Estimates, from a fitted model

Columns: ML-estimated coefficient of thermal conductivity [W/mK]; ML-estimated formation enthalpy [eV/atom]
K2 Mg1 O11 Si3 V3: 2.63 -2.8
La0.25Y0.75Cu3Te3: 0.98 -0.68
CaMoN2: 25.9 -1.1
orthorhombic LiGa0.9Al0.1O2 (Pna21): 10.8 -2.4
AgMn1.06Ge0.94S4: 0.89 -0.59
cubic Ga5 S12 Sm3 (Ia-3d): 1.95 -1.5
As3 Ni1: 16.2 -0.19
Er1 F16 Li4 Lu2 Sb1: 1.62 -3.6
Zr0.89Ti0.11CoSb: 11.7 -0.77
Fe5 Te12 Yb3: 1.49 -0.64
As2 Li3 Nd1: 2.88 -1.1
K2 Mn1 Sn1 Te4: 0.71 -0.73
Au1 Se5 Y6: 10.5 -1.8
SrBiPbO3F: 1.13 -2.1
Al0.34AsIn0.66: 6.3 -0.39
I9 K3 Pb1 Tl4: 0.259 -0.9
Ca2 Cd3 Mn4 Sb6: 2.00 -0.41
rhombohedral Cu1 O2 Se1 (R-3m): 2.15 -0.68
Be2 K3 Li9 Se8: 1.58 -1.3
Nd2Ge2O7: 2.21 -2.9
Ni1 S6 Ta2: 8.4 -0.9
CrCuTe4: 3.73 -0.24
CuCr1.8Sn0.2S4: 1.97 -0.78
Cd2 Co1 S5 Sb1: 1.04 -0.53
cubic Ca0.61Sr0.39F2 (Fm-3m): 4.24 -4.2
Eu3 O7 Ta1: 1.91 -3.4
Ca2.958Co0.003Fe0.099Al1.94Se2.88S0.12O12: 2.68 -2.4
As3 Ca3 Ga1: 1.81 -1.1
Nd2 O5 Sn1: 3.11 -3.1
H1 O6 Ti2 V1: 3.62 -2.8
LiBiTe2: 0.70 -0.54
SiB2CI3F9: 1.50 -2.2